| Formula | Symmetry | Theory | Estimated E_g^SOC [eV] |
|---|---|---|---|
| monoclinic KNa2Rb3Br6 | C2/m | ML-HSE06 hybrid DFT | 5.23 |
| monoclinic Fe2Rh8Pt | C2/m | ML-r2SCAN meta-GGA | 0.00 |
| SrZn2MoN4 | I-42m | ML-HSE06 hybrid DFT | 2.55 |
| monoclinic Mn2PbSe3 | Pm | ML-r2SCAN+rVV10 | 0.48 |
| rhombohedral LuOsO4 | R-3m | ML-r2SCAN+U | 0.78 |
| Zr2Pd3IrGe4 | P-4m2 | ML-r2SCAN meta-GGA | 0.00 |
| trigonal Ga4Rh2O9 | P-3c1 | ML-HSEsol | 3.46 |
| triclinic Sr8Cr3Ga8Fe3Ir2 | P1 | ML-r2SCAN+rVV10 | 0.00 |